Properties predicted by machine learning for known or invented materials (not first-principles results):

formula, method, remark, material density [g/cm³]
Ge0.24As0.11Se0.65 glass, ML-r2SCAN+rVV10, a learned potential made the glass, 4.18
non-crystalline Ni0.6Pb0.13Si0.27, ML-r2SCAN, a learned potential made the glass, 8.29
Sn0.11Ge0.08Te0.81 glass, ML-r2SCAN+rVV10, a learned potential made the glass, 5.77
Hf0.66Ti0.34O2 glass, ML-r2SCAN+rVV10, a learned potential made the glass, 7.75
Si0.87K0.08B0.05O1.855 glass, ML-r2SCAN+rVV10, a learned potential made the glass, 2.21
Zn0.63Zr0.19Mg0.18O1.19 glass, ML-r2SCAN+rVV10, a learned potential made the glass, 5.10
amorphous Sn66Ti34 oxide, ML-r2SCAN+rVV10, a learned potential made the glass, 5.77
La0.48Mg0.22Ti0.18Lu0.12O1.48 glass, ML-r2SCAN+rVV10, a learned potential made the glass, 5.80
amorphous W74Si26, ML-r2SCAN, a learned potential made the glass, 15.69
amorphous Ta78Hf10Si8Zr4 oxide, ML-r2SCAN+rVV10, a learned potential made the glass, 7.19
Ta0.56Al0.44O2.06 glass, ML-r2SCAN+rVV10, a learned potential made the glass, 6.16
amorphous Ge67Ga15Al13Nb5 oxide, ML-r2SCAN+rVV10, a learned potential made the glass, 3.88
"HfSrOxNy glass (Hf:Sr = 51:49, O:N = 80:20)", ML-r2SCAN+rVV10, a learned potential made the glass, 6.86
amorphous Hf59Ni26Si15 oxide, ML-r2SCAN+rVV10, a learned potential made the glass, 7.75
Ge0.56Si0.09Se0.35 glass, ML-r2SCAN+rVV10, a learned potential made the glass, 4.67
Sr0.72Ta0.24La0.04O1.38 glass, ML-r2SCAN+rVV10, a learned potential made the glass, 5.51
Sn0.62In0.24K0.14O1.67 glass, ML-r2SCAN+rVV10, a learned potential made the glass, 6.19
Y0.52Sc0.48O1.5 glass, ML-r2SCAN+rVV10, a learned potential made the glass, 4.58
amorphous Ge11Te55Se34, ML-r2SCAN+rVV10, a learned potential made the glass, 5.13
Zr0.82Bi0.18O1.91 glass, ML-r2SCAN+rVV10, a learned potential made the glass, 6.15
amorphous P38Zn31W19In12 oxide, ML-r2SCAN+rVV10, a learned potential made the glass, 4.62
amorphous Al69Na21Si10 oxide, ML-r2SCAN+rVV10, a learned potential made the glass, 2.76
Nb0.31Te0.39Se0.3 glass, ML-r2SCAN+rVV10, a learned potential made the glass, 5.44
"HfLaOxNy glass (Hf:La = 62:38, O:N = 65:35)", ML-r2SCAN+rVV10, a learned potential made the glass, 8.26